Output of a DFT surrogate for possibly hypothetical materials (not first-principles results):

ML-r²SCAN+rVV10 with HSE06 band edges predicts that the In(101)/Sn-ended CaSnO3(010) interface has a Schottky barrier Φn of 1.01 eV.